ML estimates for real and hypothetical materials.

[ML-DD-RSH-CAM] Dy2TeS2 (Immm, no. 71) (remark: 4f levels left out): predicted band gap = 3.01 eV
[ML-DFT (r2SCAN)] KLi7ICl7 (P-1, no. 2): static permittivity = 7.2
[ML-DFT (r2SCAN)] Ag4SnB2 (P-3m1, no. 164): predicted band gap = 0.00 eV
[ML-DFT (r2SCAN)] ZrTaRu2SbTe (P3): mean electron mass = 0.60 m_e
[ML-r²SCAN+rVV10] Ba3Te2Cl (I4/mmm, no. 139): shear modulus = 17.1 GPa
[an ML model of a dielectric-dependent hybrid with spin–orbit coupling] BiScO3/PbHf0.5Ti0.5O3 on PbHf0.5Ti0.5O3(001) (remark: this method failed a lab check): hole barrier from the first layer into the second = -0.14 eV
[ML-DFT (r2SCAN)] La3CuAl2O9 (P-3c1, no. 165): mean electron mass = 4.5 m_e
[ML-DFT (LDA)] Rb3Au3Zn4 (P-3m1, no. 164), (10-11) face: work function = 2.90 eV
[ML-DFT (r2SCAN)] MoAg3 (P63/mmc, no. 194), (10-10) face: work function = 4.48 eV
[ML-DFT (r2SCAN)] Ba3TiTa4O15 (P4/mbm, no. 127), (301) face: ionization energy = 5.91 eV
[ML-HSE06 with spin–orbit coupling] AlxGa1−xAs (x = 0.0625)/AlP heterojunction, strained to AlAs0.1875P0.8125 (001) (remark: this method failed a lab check): hole barrier from the first layer into the second = 1.21 eV
[ML-RPBE] Si7Zn5 (C2/m, no. 12), (10-1) face: adsorption energy of C by RPBE = 2.81 eV
[ML-DFT (r2SCAN)] Ba3Si23 (P-1, no. 2): energy of formation = -0.12 eV/atom
[ML-hybrid DFT (HSE06)] amorphous Ge–As–Sb–Se (28 at.% Ge, 8 at.% As, 8 at.% Sb and 56 at.% Se) (remark: a learned potential made the glass): predicted gap without tail states = 2.01 eV
[ML-r²SCAN+rVV10] RuSi(100)/MgBr2(0001) (remark: this method failed a lab check): work of separation = 0.38 J/m²
[ML-RPBE] Au2GeIn (Fm-3m, no. 225), (331) face: adsorption energy of CH3 by RPBE = 1.02 eV